Approximate values: calculated results with some random noise added.

Based on approximate HSE06+SOC, the conduction band step from the first layer to the second layer for MgTe0.0625S0.9375/ZnSe on ZnSe(001) is estimated at about -0.30 eV.
The conduction band step from the bottom layer to the top layer for the 2D heterostructure Bi2Te3/MoSi2N4, according to approximate r2SCAN+rVV10 with HSE06 band edges, is -1.29 eV.
Turning to the Mo Σ5(310) grain boundary with substitutional O at the tight site, the approximate r2SCAN segregation energy per point defect amounts to about -2.79 eV.
Within the approximate HSE06 approximation, the metastable E_CBM - E(6+/5+) for the carbon–zirconium complex (CO–ZrHf) in monoclinic HfO2 (P21/c) (remark: C_O–Zr_Hf(+6) has rearranged away from the named sites; C_O–Zr_Hf(+6) may not be converged) takes the value 3.01 eV.
Entry for S for Ge in plane 1 (site 3, with 3 Ti, 2 Ge and 1 Si as neighbours) at a contact of amorphous Ti0.50(Si,Ge)0.50 on Si0.5Ge0.5, sample 2: approximate r2SCAN (VASP, relaxed, force limit: 0.01) ΔE_seg (bulk reference) = -2.07 eV.
For zinc-vacancy-assisted migration of zinc-site silicon in zinc blende ZnTe (F-43m, neutral), approximate r2SCAN gives the ΔE_m for 3D migration as about 1.93 eV.
Applied to the magnesium–nitrogen complex (MgGa–NAs) in zinc blende GaAs (F-43m), approximate HSE06 gives the binding energy (isolated defects minus complex) for neutral pair from neutral constituents as 0.4 eV.
Question: For Mn replacing Ga at the interface between InAs and the GaSb(001) substrate (1.33 × 10¹⁴ atoms per square centimeter), what is the E_rel (Ga site, GaSb atomic layer 2, main interface site = 0) in approximate HSE06? Answer: about 0.01 eV.
